{"compound": "1L-phosphorene in contact with Sb(01-12)", "method": "ML-r²SCAN+rVV10", "rigid work of separation [J m⁻²]": 0.4}
{"compound": "ordered Mg0.25Cd0.75S", "space_group": "No. 215", "method": "ML-DFT-r2SCAN", "hole effective mass [m_0]": 1.1}
{"compound": "Li4Np2MnZnS8", "space_group": "Amm2", "method": "ML-DFT-r2SCAN", "electron band mass [m_0]": 10}
{"compound": "amorphous Nb0.46Te0.28Ta0.17Ti0.09O2.315", "method": "ML-DFT-r2SCAN", "remark": "a learned potential made the glass", "static relative permittivity εr": 24}
{"compound": "Sc2Co12Cu6As9", "space_group": "No. 174", "method": "ML-DFT-HSE06", "estimated bandgap [eV]": 0.0}
{"compound": "amorphous HfZrOxNy (Hf:Zr = 82:18, O:N = 61:39)", "method": "ML-r²SCAN+rVV10", "remark": "a learned potential made the glass", "energy of formation from the elements [eV/atom]": -2.9}
{"compound": "HfAuS6 bilayer", "method": "ML-r²SCAN+rVV10", "remark": "this method failed a lab check", "interfacial work of separation [J m⁻²]": 0.31}
{"compound": "amorphous Ho0.8B0.2O1.5 gate dielectric on 4H-SiC", "method": "ML-r²SCAN with hybrid band edges", "remark": "a learned potential made the glass; this method failed a lab check; 4f levels left out", "electron injection barrier [eV]": 0.4}